{"formula": "FrAgSiTe3", "sg": "Cmcm", "xc": "ML-HSEsol", "formation energy [eV/atom]": -0.43}